Machine-learning estimates for real and hypothetical materials (not simulated directly).

Within ML-r2SCAN meta-GGA, the (01-12) surface of Hf2CoIn [R3m] is found to have a surface energy per unit area of 1.71 J m⁻².